Estimates from a network trained on simulations for possibly hypothetical materials.

When Ga$_{2}$Ir$_{2}$Ca (space group P4/nmm) is calculated with ML-DFT-r2SCAN, the Drude plasma frequency is 3.8 eV.